Estimates from a network trained on simulations for real and hypothetical materials

ML-r2SCAN predicts that ThMg7Ni42Sn8N15 (Fm-3m) has a ΔEf of -0.25 eV atom⁻¹. ML-HSE06+D3 predicts that Rb7AsS2 (P63/mmc) has a ΔEf of -0.80 eV atom⁻¹. ML-r2SCAN gives MgAl2C2 (P-3m1) a ΔEf of -0.20 eV atom⁻¹. ML-r2SCAN predicts that SrIr2O6 (P-31m) has a ΔEf of -1.38 eV atom⁻¹. ML-r2SCAN+U+rVV10 gives Co4Bi3Sb9O24 (Cm) a ΔEf of -1.41 eV atom⁻¹. ML-r2SCAN predicts that CaBi2O4 (Cm) has a ΔEf of -1.82 eV atom⁻¹. ML-r2SCAN gives SrNiTiN (P4/nmm) a ΔEf of -0.90 eV atom⁻¹. ML-HSE06 gives Sb2Mo3O14 (R-3m) a ΔEf of -1.62 eV atom⁻¹.